Estimates, from a fitted model

Inset: CsBiO2; ML-estimated band gap = 3.8 eV.
The standard ML-estimated band gap of Cs2DyAg3Te4 is 1.83 electron-volts.
material=CsYbZnS2.85Se0.15, property=ML-estimated bandgap, value=2.6 eV
Answer: the room-temperature ML-estimated band gap of SrK4(BO3)2 is 5.28 electron-volts.